A fitted model's guesses for real and hypothetical materials (not calculations):

crystal; space group; theory; result
tetragonal Sr5Ni3; I4/mcm; ML-r2SCAN meta-GGA; first-moment Debye temperature 182 K
Li2TlInO4; P2/m; ML-r2SCAN shifted to the HSE06 gap; long-wavelength refractive index 2.05